Output of a DFT surrogate for known or invented materials (not first-principles results)

[ML-HSE06 + SOC] Mg0.375Cd0.625Se/In0.4375Al0.5625As0.6875Sb0.3125 heterostructure on a (001) Al0.75Ga0.25Sb substrate (remark: this method failed a lab check): CBO (In0.4375Al0.5625As0.6875Sb0.3125 relative to Cd0.625Mg0.375Se) = 0.21 eV
[ML-HSE06 + SOC] GaAs/Ga0.3125In0.6875P heterostructure on a (001) AlAs0.875Sb0.125 substrate (remark: this method failed a lab check): CBO (In0.6875Ga0.3125P relative to GaAs) = 0.05 eV